# Predictions of a model fitted to DFT for possibly hypothetical materials

With ML-r2SCAN, we obtain for cubic NiCoYMg in F-43m a ρ0λ product of 21.0 ×10⁻¹⁶ Ω m². With ML-r2SCAN, we obtain for hexagonal Sn4Ni6Y in P-6m2 a ρ0λ product of 16.6 ×10⁻¹⁶ Ω m². With ML-r2SCAN, we obtain for rhombohedral In2Pd2Mg7 in R3 a ρ0λ product of 17.3 ×10⁻¹⁶ Ω m². Calculations on Ca2Ir3FAs4 in P-4m2 with ML-r2SCAN yield a ρ0λ product of 22.3 ×10⁻¹⁶ Ω m². Calculations on tetragonal Ag3CaS3 in P4/mmm with ML-r2SCAN yield a ρ0λ product of 28.2 ×10⁻¹⁶ Ω m². With ML-r2SCAN, we obtain for tetragonal Ba5Sr2Ga8Si6Au6 in P-4m2 a ρ0λ product of 28.9 ×10⁻¹⁶ Ω m². With ML-r2SCAN, we obtain for SrGaN in C2/m a ρ0λ product of 40.9 ×10⁻¹⁶ Ω m². With ML-r2SCAN, we obtain for Sr2LaZn16 in R3m a ρ0λ product of 21.5 ×10⁻¹⁶ Ω m².